Machine-learning estimates for possibly hypothetical materials.

- CsGeAuS5 [P42/mnm, tetragonal]: ML-r2SCAN electronic permittivity by r2SCAN 4.5
- Y3ScO6 [Cmc21, orthorhombic], Zr incorporated on the Y sublattice (ZrY): ML-r2SCAN with HSE06 band edges (remark: further charges may be stable) transition level above valence band (+1/0) 4.6 eV
- NiCo2Se4 [Fd-3m, cubic]: ML-r2SCAN (remark: without LO-TO splitting) top optical phonon 295 cm⁻¹
- Ba2MgWO6 (barium magnesium tungstate) [Fm-3m, cubic], Fe incorporated on the Mg sublattice (FeMg): ML-HSE06 (remark: further charges may be stable) transition level above valence band (+1/0) 2.9 eV
- Pd2Ni13 [P-1, triclinic], neutral Ni vacancy (VNi), Ni-rich conditions: ML-r2SCAN defect formation energy 1.2 eV
- indium phosphide/AlSb0.5625As0.4375 heterojunction on In0.75Al0.25As(001): ML-HSE06 + SOC (remark: this method failed a lab check) hole barrier from the first layer into the second -0.4 eV
- amorphous B0.9Dy0.1O1.29N0.14 on top of 4H-SiC: ML-r2SCAN with hybrid band edges (remark: a learned potential made the glass; this method failed a lab check; 4f levels left out) electron barrier 2.9 eV
- CaMn2FeO5 [Cm, monoclinic], 300 K: ML-r2SCAN+U isotopically pure lattice thermal conductivity 3 W/(m K)
- Ta3Ti3Nb6W19 [C2/m, monoclinic]: ML-r2SCAN+rVV10 shear modulus 104 GPa
- Pt13Ge2 [C2/m, monoclinic], (510) surface plane: ML-r2SCAN work function 5.5 eV
- gold(111)–single-layer lead iodide interface: ML-r2SCAN+rVV10 with HSE06 band edges (remark: this method failed a lab check) electron barrier 0.3 eV
- RbLi6TaO6 [R-3m, rhombohedral], 300 K: ML-r2SCAN isotopically pure lattice thermal conductivity 7 W/(m K)
- tellurium trioxide (0001) [R-3c]/indium niobate (010) [P2/c] interface: ML-r2SCAN+rVV10 with HSE06 band edges valence offset (film less substrate) -0.6 eV
- interface between Hf3Os and amorphous silica: ML-r2SCAN (remark: a learned potential made the glass; this method failed a lab check) effective work function 3.7 eV
- amorphous hafnium silicon oxynitride (Si/(Hf+Si) = 0.02, N/(N+O) = 0.12): ML-r2SCAN (remark: a learned potential made the glass) static dielectric constant 20
- tantalum(110) [Im-3m] on a strontium oxide (100) [Fm-3m] substrate: ML-r2SCAN+rVV10 (remark: this method failed a lab check) work of separation 1.2 J/m²
- barium fluoride (110) [Fm-3m]/molybdenum trioxide (100) [Pnma] interface: ML-r2SCAN+rVV10 with HSE06 band edges valence offset (film less substrate) 1.0 eV
- RaSr2MgSi2O8 [P-3m1], (01-12) surface, from the bulk band edges: ML-HSE06 ionization potential 6.4 eV
- a-SiO2/a-HfO2 heterostructure with a ternary oxide interlayer of 75 cation% Mo and 25 cation% Lu: ML-r2SCAN (remark: a learned potential made the glass; this method failed a lab check; the HfO2 is largely crystalline) threshold shift -0.17 V
- CrAlSi [P3212, trigonal], Cr diffusion via vacancies, path: the easiest: ML-r2SCAN on a learned potential's paths migration barrier 2.4 eV
- NaMg2Al2SbTe4 [Cm, monoclinic]: ML-r2SCAN+rVV10 mean electron mass 0.3 electron masses
- amorphous Ba-H (40 at.% H, balance Ba, 2.522 g/cc): ML-r2SCAN+rVV10 (remark: a learned potential made the glass) formation energy -0.4 eV/atom
- Pb2Ca7(AsO4)6 [P21/c]: ML-r2SCAN hole mass 11 m_e
- C4H14I6N2Pb [P21/c, monoclinic]: ML-r2SCAN+rVV10 mean electron mass 0.4 electron masses